Estimated by a model fitted to DFT

Within estimated r²SCAN+rVV10, a hexagonal AlTi4N3(0001)/cubic CdTe(110) junction (remark: this method failed a lab check: work of separation) is found to have a separation work of 2.1 J/m^2.